Estimated by a model fitted to DFT

We ran ML-estimated r2SCAN+rVV10 on monoclinic HfZrO$_{4}$(001) [ferroelectric hafnia (100)] on top of Zr$_{3}$GeO$_{8}$(001) and found that its work of interfacial separation is 3.4 J/m2.
We ran ML-estimated r2SCAN+rVV10 on Au(110) on top of YN(100) (remark: this method failed a lab check: work of separation) and found that its work of interfacial separation is 1.44 J/m2.
When Pm-3m ScAl3(111) on Pm-3m Ni3Si(111) is calculated with ML-estimated r2SCAN+rVV10, the work of interfacial separation is 3.46 J/m2.
When Cu$_{2}$ZnGeTe$_{4}$(100) on top of SnSe(010) [Cmcm] is calculated with ML-estimated r2SCAN+rVV10, the work of interfacial separation is 0.27 J/m2.
When Ni$_{2}$In$_{3}$(01$\bar{1}$1) on top of c-BN(110) is calculated with ML-estimated r2SCAN+rVV10 (remark: this method failed a lab check: work of separation), the work of interfacial separation is 0.72 J/m2.
When Pm-3m TbZn(110) on Cmcm Fe3Al2Si4(021) is calculated with ML-estimated r2SCAN+rVV10, the work of interfacial separation is 2.87 J/m2.
When P21/m HfSe3(10-1) on F-43m YPtSb(110) is calculated with ML-estimated r2SCAN+rVV10, the work of interfacial separation is 1.16 J/m2.
We ran ML-estimated r2SCAN+rVV10 on CoGe$_{2}$(201) on top of PaIr$_{3}$(110) and found that its work of interfacial separation is 4.15 J/m2.
When YZn(100) on top of CuScO$_{2}$(11$\bar{2}$0) is calculated with ML-estimated r2SCAN+rVV10 (remark: this method failed a lab check: work of separation), the work of interfacial separation is 1.95 J/m2.
When Ama2 Sr2GeSe4(010) on P2/c InTaO4(110) is calculated with ML-estimated r2SCAN+rVV10, the work of interfacial separation is 1.02 J/m2.
When Hf$_{2}$Ge(211) on top of Li(110) is calculated with ML-estimated r2SCAN+rVV10, the work of interfacial separation is 1.86 J/m2.
When R-3m RbYS2(0001) on P-3m1 Ge2As2Te5(0001) is calculated with ML-estimated r2SCAN+rVV10, the work of interfacial separation is 0.26 J/m2.